Surrogate-model predictions (not simulated directly)

| compound | space group | case | functional | remark | acceptor ionization energy (0/−1) [eV] |
|---|---|---|---|---|---|
| ZrNiSn | F-43m, No. 216 | Al substituting for Sn ($\mathrm{Al_{Sn}}$) | ML-HSE06 | further charges may be stable | 0.0 |
| Mg5Ag2Sb4 | I-42m | Li on Ag's site | ML-HSE06 | further charges may be stable | 0.4 |
| Bi$_6$SiTe$_{10}$ | R-3m, No. 166 | Pb substituting for Bi ($\mathrm{Pb_{Bi}}$) | ML-HSE06 | further charges may be stable | 0.0 |
| TlMg$_5$Cd$_2$InTe$_8$ | P2$_1$/m, No. 11 | Te vacancy defect ($\mathrm{Vac_{Te}}$) | ML-DD-RSH-CAM | further charges may be stable | 1.6 |
| Y$_3$CuGeS$_7$ | P6$_3$, No. 173 | N substituting for S ($\mathrm{N_{S}}$) | ML-DD-RSH-CAM | further charges may be stable | 1.2 |
| Cs$_2$BaSn$_2$Se$_4$ | P1, No. 1 | Ba vacancy defect ($\mathrm{Vac_{Ba}}$) | ML-HSE06 | further charges may be stable | 0.5 |
| titanite-type CaAlSiO$_4$F | - | N substituting for O ($\mathrm{N_{O}}$) | ML-r²SCAN with HSE06 band edges | further charges may be stable | 2.8 |
| LaSc$_3$Te$_6$ | P2$_1$/m, No. 11 | La vacancy defect ($\mathrm{Vac_{La}}$) | ML-r²SCAN with HSE06 band edges | further charges may be stable | 0.0 |
| AlN | P6$_3$mc, No. 186 | Mg substituting for Al ($\mathrm{Mg_{Al}}$) | ML-DD-RSH-CAM | further charges may be stable | 1.4 |
| AgMg2InTe4 | I-42m | I on Te's site | ML-r²SCAN+rVV10 with HSE06 band edges | further charges may be stable | 1.9 |
| CaGa$_2$As$_2$ | R-3m, No. 166 | H at an interstitial site ($\mathrm{H_{i}}$) | ML-r²SCAN with HSE06 band edges | further charges may be stable | 0.0 |
| half-Heusler LiAlGe | - | Fe substituting for Al ($\mathrm{Fe_{Al}}$) | ML-HSE06 | further charges may be stable | 0.1 |
| Ba$_2$GaNbO$_6$ | Fm-3m, No. 225 | N substituting for O ($\mathrm{N_{O}}$) | ML-r²SCAN with HSE06 band edges | further charges may be stable | 1.7 |
| ZnFe$_2$S$_4$ | Ama2, No. 40 | vanadium substituting for Fe | ML-r²SCAN+rVV10 with HSE06 band edges | further charges may be stable | 1.9 |
| Au$_3$YO$_6$ | P-1, No. 2 | Y vacancy defect ($\mathrm{Vac_{Y}}$) | ML-HSE06 | further charges may be stable | 0.8 |
| Li$_6$As$_4$Te$_9$ | P1, No. 1 | N substituting for Te ($\mathrm{N_{Te}}$) | ML-HSE06 | further charges may be stable | 0.1 |
| Zn$_3$BaO$_4$ | Pmn2$_1$, No. 31 | K substituting for Ba ($\mathrm{K_{Ba}}$) | ML-r²SCAN with HSE06 band edges | further charges may be stable | 0.6 |
| Sr$_3$Al$_3$Sn$_2$SbO$_{14}$ | P321, No. 150 | Sr vacancy defect ($\mathrm{Vac_{Sr}}$) | ML-DD-RSH-CAM | further charges may be stable | 2.5 |
| Cu$_2$CdSiTe$_3$Se | Cm, No. 8 | Cd vacancy defect ($\mathrm{Vac_{Cd}}$) | ML-r²SCAN+rVV10 with HSE06 band edges | further charges may be stable | 0.0 |
| BaHf7N10 | Pc | Hf on N's site | ML-r²SCAN with HSE06 band edges | further charges may be stable | 2.2 |
| TiAs$_2$O$_7$ | C2/c, No. 15 | Ga substituting for Ti ($\mathrm{Ga_{Ti}}$) | ML-r²SCAN with HSE06 band edges | further charges may be stable | 1.2 |
| CuMg$_2$AlTe$_4$ | I-42m, No. 121 | Mg vacancy defect ($\mathrm{Vac_{Mg}}$) | ML-r²SCAN with HSE06 band edges | further charges may be stable | 0.5 |
| Si | Cmcm, No. 63 | substitutional Ti dopant ($\mathrm{Ti_{Si}}$) | ML-r²SCAN with HSE06 band edges | further charges may be stable | 0.9 |
| Ag$_2$Ga$_2$Te$_3$Se | C2, No. 5 | Mg substituting for Ga ($\mathrm{Mg_{Ga}}$) | ML-DD-RSH-CAM | further charges may be stable | 0.0 |
| Zn3P2 | P42/nmc | Zn on P's site | ML-HSE06 | further charges may be stable | 0.6 |
| Mg4ZnO5 | C2/m | Li on Zn's site | ML-r²SCAN with HSE06 band edges | further charges may be stable | 0.8 |
| In$_2$Se$_3$ | P6$_1$, No. 169 | Sn substituting for In ($\mathrm{Sn_{In}}$) | ML-r²SCAN with HSE06 band edges | further charges may be stable | 1.5 |
| K$_5$BiMo$_4$O$_{16}$ | C2/c, No. 15 | Bi-on-Mo antisite defect ($\mathrm{Bi_{Mo}}$) | ML-HSE06 | further charges may be stable | 2.1 |
| olivine-type Ca$_2$GeS$_4$ | - | S-on-Ge antisite defect ($\mathrm{S_{Ge}}$) | ML-DD-RSH-CAM | further charges may be stable | 2.9 |
| MgTiO3 | R3c | Li on Mg's site | ML-DD-RSH-CAM | further charges may be stable | 1.8 |
| AgAsTeO$_6$ | P-31c, No. 163 | C substituting for Te ($\mathrm{C_{Te}}$) | ML-r²SCAN with HSE06 band edges | further charges may be stable | 0.8 |
| P$_2$S$_7$ | P2$_1$/c, No. 14 | N substituting for S ($\mathrm{N_{S}}$) | ML-r²SCAN+rVV10 with HSE06 band edges | further charges may be stable | 1.0 |